Estimates, from a fitted model

Summary
Na2BaSiS4
ML-estimated E_g: 4.49 eV

Update: RbZnVO4 ML-estimated static relative permittivity is 7.2.

ML-estimated Debye temperature Θ_D [LaAg0.37Sb2Au0.63] = 239 kelvins

Hf0.93Ta0.07B's ML-estimated H_V is 2104 HV.

The ML-estimated nanoindentation hardness associated with Ti0.458Cr0.458Nb0.168Al0.916 is 5.2 GPa.

Students should remember that FeSe0.81S0.19 (P4/nmm) has an ML-estimated cell parameter a of 3.72 Angstrom.

OK so HoFe0.74Cr0.26O3 has an ML-estimated average atomic volume of 11.28 Å³.

One useful number: FeSi0.92Ge0.08 has an ML-estimated Debye temperature of 659 K.